Source of all values: a machine-learned model estimating the named method's output, not calculations or measurements. Some random noise has been added.

Applied to Hf occupying one Si site next to one Cr atom in an interstitial position in silicon, surrogate HSE06 gives the pair binding energy (energy of the isolated neutral defects minus that of the neutral pair) as about 1.4 eV.
The segregation energy (energy change on moving the dopant from inside the semiconductor to its most stable interface site) that surrogate r2SCAN assigns to interstitial Cr at the boundary between SiGe(001) and a film of Pb (fcc) (remark: an idealized interface) is -0.6 eV.
For the relaxed separation work (lower of the values for leaving the impurity on the film or on the substrate) for Mo(110) on Mo-ended cubic perovskite-type SrMoO3(001) with 1.3e15 S atoms per square centimetre between them (remark: this method has passed no lab check, and failed one on pairs that react), the surrogate r2SCAN+rVV10 value is about 1.4 J/m2.
Next is the Mo-on-Ge substitution next to one Fe atom in an interstitial position in Ge, where surrogate HSE06 puts the association energy (energy released on pairing, with all species neutral) at 2.39 eV.
